- AgTiSi (space group P4/nmm): ML-DFT (PBEsol) formation energy -0.40 eV/atom